Estimates from a network trained on simulations for known or invented materials (not simulated directly):

When Tl dissolved in Rh at 650 K is calculated with ML-r2SCAN, the free energy of solute segregation to grain boundaries is -0.80 eV.
We ran ML-r2SCAN on Co dissolved in Rh at 600 K and found that its free energy of solute segregation to grain boundaries is -0.18 eV.
When H dissolved in Ag at 850 K is calculated with ML-r2SCAN, the free energy of solute segregation to grain boundaries is 0.01 eV.
We ran ML-r2SCAN on Sr-doped hcp-Co at 900 K and found that its free energy of solute segregation to grain boundaries is -1.83 eV.
We ran ML-r2SCAN on Mo dissolved in Pd at 600 K and found that its free energy of solute segregation to grain boundaries is -0.17 eV.
We ran ML-r2SCAN on Zn dissolved in Ag at 650 K and found that its free energy of solute segregation to grain boundaries is -0.14 eV.
When Te dissolved in Cu at 700 K is calculated with ML-r2SCAN, the free energy of solute segregation to grain boundaries is -0.93 eV.
When O dissolved in Pt at 550 K is calculated with ML-r2SCAN, the free energy of solute segregation to grain boundaries is -0.53 eV.
When K dissolved in Ru at 800 K is calculated with ML-r2SCAN, the free energy of solute segregation to grain boundaries is -1.70 eV.
We ran ML-r2SCAN on Tl dissolved in Co at 550 K and found that its free energy of solute segregation to grain boundaries is -0.93 eV.
We ran ML-r2SCAN on Re dissolved in Ta at 650 K and found that its free energy of solute segregation to grain boundaries is -0.14 eV.
We ran ML-r2SCAN on F dissolved in Au at 500 K and found that its free energy of solute segregation to grain boundaries is -0.47 eV.
When Sb in Ru at 400 K is calculated with ML-r2SCAN, the free energy of solute segregation to grain boundaries is -0.82 eV.
When Sn dissolved in Ti at 500 K is calculated with ML-r2SCAN, the free energy of solute segregation to grain boundaries is -0.24 eV.
When Bi-doped hcp-Co at 850 K is calculated with ML-r2SCAN, the free energy of solute segregation to grain boundaries is -0.95 eV.
We ran ML-r2SCAN on Ta in Ni at 450 K and found that its free energy of solute segregation to grain boundaries is -0.52 eV.
We ran ML-r2SCAN on Al dissolved in W at 650 K and found that its free energy of solute segregation to grain boundaries is -0.55 eV.
We ran ML-r2SCAN on As in Rh at 600 K and found that its free energy of solute segregation to grain boundaries is -0.87 eV.
We ran ML-r2SCAN on Pt dissolved in Al at 400 K and found that its free energy of solute segregation to grain boundaries is -0.58 eV.
We ran ML-r2SCAN on Hf in Ni at 600 K and found that its free energy of solute segregation to grain boundaries is -0.90 eV.
We ran ML-r2SCAN on N dissolved in Co at 650 K and found that its free energy of solute segregation to grain boundaries is -0.62 eV.
When Cd dissolved in Cu at 650 K is calculated with ML-r2SCAN, the free energy of solute segregation to grain boundaries is -0.50 eV.
We ran ML-r2SCAN on Pd in hcp Co at 700 K and found that its free energy of solute segregation to grain boundaries is -0.26 eV.
When Al dissolved in Mo at 800 K is calculated with ML-r2SCAN, the free energy of solute segregation to grain boundaries is -0.23 eV.